Estimated by a model fitted to DFT

4H-SiC, one S atom in place of a host Si atom immediately neighbouring one Be atom in place of a host Si atom
functional: surrogate HSE06
E_B (neutral): 4.93 eV

monoclinic HfO2, vacancy left by a missing Hf atom and substitutional P on the Hf site on neighbouring sites
functional: ML-predicted HSE06
binding energy (positive if they attract) (P_Hf(+1) + v_Hf(-1) → P_Hf–v_Hf(0)): 1.21 eV